compound & space group & system & theory & F adsorption energy (r2SCAN) [eV] \\
\hline
EuCo7O12 & Im-3 & (110) surface & ML-DFT-r2SCAN & 0.01 \\